Machine-learning estimates, not calculations

With estimated HSE06, we obtain for Ag on the C sublattice and In occupying one Si site on neighbouring sites in 4H-SiC (P63mc) (remark: shallow levels aren't counted) a -2/-3 level relative to the VBM of 2.86 eV.